Surrogate-model predictions

ML-predicted r2SCAN+rVV10 predicts that fcc aluminum(110) grown on orthorhombic platinum digermanide (110) has a work of separation (WoS) of 1.8 J/m².